Please note that all values here are machine-learned estimates of the indicated method's results, not actual calculations or measurements. Some random noise has been added.

The table lists the ML-predicted r2SCAN interfacial work of separation for the Cu(111)/TaN-ended TaN(11-21) (ε-TaN structure) boundary decorated with 2.9 atoms of Ti per square nanometre (remark: not checked against measurements) as 2.7 J/m².
When Tl(0001)/TaN-ended ε-TaN-type TaN(11-21) with 11.4 atoms of F per square nanometre between film and substrate (remark: not checked against measurements) is treated with ML-predicted r2SCAN, the relaxed separation energy per unit area is 0.4 J/m².
System: SiO2(111) (α-cristobalite structure) covered first with Cr at an areal density of 11.4 nm^-2 and then with Ag(111) (remark: this method failed a lab check: a work of adhesion's change between two substrates); functional: ML-predicted r2SCAN+rVV10; work of separation (relaxed, with the impurity staying on whichever surface gives the lower energy): about 1.46 J/m².
The short answer is that the ML-predicted r2SCAN+rVV10 film-substrate work of separation (including relaxation, with the impurity remaining on the surface where it is more stable) for TiN(001) bonded to TiSi2(111) (C49 structure) with Al at a coverage of 0.29 ML in between (remark: this method has passed no lab check, and failed one on pairs that react) is 1.9 J/m².
For reference, the ML-predicted r2SCAN+rVV10 relaxed interfacial work of separation for Ir(111) bonded to K2NiF4-type Sr2TiO4(001) with N at 8.0 atoms per nm² in between (remark: this method failed a lab check: a work of adhesion's change between two substrates) is 1.0 J/m².
In this work, the relaxed adhesion energy (work per area to split the interface, minimized over which surface keeps the impurity) for an interface holding Cl at a coverage of 0.91 ML between W(110) and SiO2(0001) (quartz structure) (remark: not checked against measurements) at the ML-predicted r2SCAN level is 0.2 J/m2.
Property: relaxed work of separation; system: the interface between Fe(110) and NaCl(110) (rock salt structure) containing Cr at 0.75 monolayer coverage (remark: not checked against measurements); ML-predicted r2SCAN value: 0.4 J/m2.
Question: For ZrN(110) (rock salt structure) coated with Sn(100), with H at an areal density of 10.1 nm^-2 at the boundary (remark: this method has passed no lab check, and failed one on pairs that react), what is the relaxed work of separation (cost per unit area of detaching the film, with the impurity on the more favourable face) in ML-predicted r2SCAN+rVV10? Answer: 0.9 J/m2.
Going by ML-predicted r2SCAN, the interfacial work of separation (both surfaces relaxed, impurity retained by the one that binds it more strongly) for Sn(100) in contact with ZrN(001) (rock salt structure) across an interface containing F at a dose of 9.5e14 cm^-2 (remark: not checked against measurements) should be 0.1 J/m².
In the ML-predicted r2SCAN description of the Cr(110)/antifluorite-type Na2O(111) interface with an amount of O equivalent to 0.44 ML (remark: not checked against measurements), the interfacial work of separation is about 0.4 J/m².
Property: separation energy per unit area (after relaxation, impurity kept on the side that minimizes the energy); system: a film of Sn(100) on WB(110) (α-MoB structure) with H impurities at 1.1e15 cm⁻² at the interface (remark: this method has passed no lab check, and failed one on pairs that react); ML-predicted r2SCAN+rVV10 value: 1.0 J/m².
Estimated work of separation after relaxation for In2O3(110) (bixbyite structure) covered first with C at 1/3 monolayer coverage and then with Ta(110) (remark: not checked against measurements) (ML-predicted r2SCAN): 3.0 J/m2.
System: the Ag(001)/fluorite-type BaF2(111) stack with S at an areal density of 7.1 nm^-2 between the layers (remark: this method failed a lab check: a work of adhesion's change between two substrates); functional: ML-predicted r2SCAN+rVV10; relaxed work of separation (impurity left on the energetically preferred surface): about 0.53 J/m2.
Result for Mg(0001) deposited over 2.8 B atoms per square nanometre on V-ended V3Si(001) (A15 structure) (remark: not checked against measurements), ML-predicted r2SCAN level, relaxed work of separation (impurity left on the energetically preferred surface): about 2.37 J/m².
The value we adopt for the ML-predicted r2SCAN+rVV10 relaxed separation energy per unit area of C49-type TiSi2(001) covered first with P at 8.4 atoms per nm² and then with Ag(111) (remark: this method has passed no lab check, and failed one on pairs that react) is 1.3 J/m².
For reference, the ML-predicted r2SCAN+rVV10 work of adhesion (energy per area to part the interface into relaxed surfaces, leaving the impurity where the energy is lower) for an interface holding 5.9 atoms of B per square nanometre between CuAu(101) and TiSi2(111) (C54 structure) (remark: this method has passed no lab check, and failed one on pairs that react) is 2.3 J/m2.
